Machine-learning estimates, not calculations

1. Zr(0001)/HfRu(110): ML-r²SCAN+rVV10 interface separation energy 4.13 J m⁻²
2. TiSi(210)/Nb3S4(10-10): ML-r²SCAN+rVV10 interface separation energy 1.61 J m⁻²
3. Fddd TiGe2(111) on P21/c TaON(111): ML-r²SCAN+rVV10 (remark: this method failed a lab check: work of separation) interface separation energy 1.02 J m⁻²
4. Pd2Si(10−11)–Fe(110) interface: ML-r²SCAN+rVV10 (remark: this method has passed no lab check, and failed one on pairs that react) work of interfacial separation per unit area 3.3 J m⁻²
5. IrO2(101)/Ti3AlN(100): ML-r²SCAN+rVV10 interface separation energy 4.83 J m⁻²
6. P21/c Pt5Se4(001) on P-6m2 ZrTe(11-20): ML-r²SCAN+rVV10 interface separation energy 1.52 J m⁻²
7. LaPt2(111)/B13C2(0001): ML-r²SCAN+rVV10 interface separation energy 4.16 J m⁻²
8. Tc(10-10)/tetragonal BaTiO3(110): ML-r²SCAN+rVV10 (remark: this method failed a lab check: work of separation) interface separation energy 1.63 J m⁻²
9. MgF2(101)/Sc2Te3(001): ML-r²SCAN+rVV10 interface separation energy 0.55 J m⁻²
10. PdSi(111)/LuN(100): ML-r²SCAN+rVV10 (remark: this method failed a lab check: work of separation) interface separation energy 1.54 J m⁻²
11. Ni(100)/Sc5Ge3(10-10): ML-r²SCAN+rVV10 interface separation energy 4.07 J m⁻²
12. LiNbO3(11-20)/MgPdF6(11-20): ML-r²SCAN+rVV10 interface separation energy 0.69 J m⁻²
13. MnIr(101)/CaMgC2O6(10-14): ML-r²SCAN+rVV10 (remark: this method failed a lab check: work of separation) interface separation energy 0.74 J m⁻²
14. Sb(0001)/HgIn(10-14): ML-r²SCAN+rVV10 interface separation energy 0.63 J m⁻²
15. YH2(111)/CuAlS2(110): ML-r²SCAN+rVV10 (remark: this method failed a lab check: work of separation) interface separation energy 1.09 J m⁻²
16. V3Ge(111)/MgPd(110): ML-r²SCAN+rVV10 interface separation energy 2.79 J m⁻²
17. MoN(10-10)/Ba2Nb5O9(001): ML-r²SCAN+rVV10 interface separation energy 2.07 J m⁻²
18. Ni3Se2(10-11)/TlAsS2(001): ML-r²SCAN+rVV10 (remark: this method failed a lab check: work of separation) interface separation energy 0.52 J m⁻²
19. LaB6(111)/RbO(011): ML-r²SCAN+rVV10 (remark: this method failed a lab check: work of separation) interface separation energy 0.39 J m⁻²
20. Pnma IrSi(010) on P21212 Pd7Se4(110): ML-r²SCAN+rVV10 interface separation energy 2.82 J m⁻²
21. I41/amd Mo2N(001) on I4/mmm Sr4As2O(001): ML-r²SCAN+rVV10 (remark: this method failed a lab check: work of separation) interface separation energy 1.18 J m⁻²
22. ScPt3(100)/As2Te3(100): ML-r²SCAN+rVV10 (remark: this method failed a lab check: work of separation) interface separation energy 1.79 J m⁻²
23. NiGe(101)/Ni3N(0001): ML-r²SCAN+rVV10 interface separation energy 3.87 J m⁻²
24. CuAu(101)/Ta2Ni(110): ML-r²SCAN+rVV10 interface separation energy 4.16 J m⁻²
25. NbGe2(0001)/FeGa3(111): ML-r²SCAN+rVV10 (remark: this method failed a lab check: work of separation) interface separation energy 2.45 J m⁻²
26. Ba(110) on TiAl-ended Ti3AlN(111) (antiperovskite structure): ML-r²SCAN+rVV10 (remark: this method has passed no lab check, and failed one on pairs that react) work of interfacial separation per unit area 1.73 J m⁻²
27. RuAl(100)/Nb3Te(110): ML-r²SCAN+rVV10 interface separation energy 6.32 J m⁻²
28. V3B2(100)/V2AlC(0001): ML-r²SCAN+rVV10 interface separation energy 5.21 J m⁻²
29. SrTl(100)/PrPt2(100): ML-r²SCAN+rVV10 interface separation energy 2.38 J m⁻²
30. Fm-3m GdSb(100) on I41/amd Mo2N(101): ML-r²SCAN+rVV10 interface separation energy 3.04 J m⁻²
31. Ni2Si(100)/Mo2C(101): ML-r²SCAN+rVV10 interface separation energy 4.5 J m⁻²
32. Fm-3m Pd(100) on Cmcm Fe3Al2Si4(001): ML-r²SCAN+rVV10 interface separation energy 4.84 J m⁻²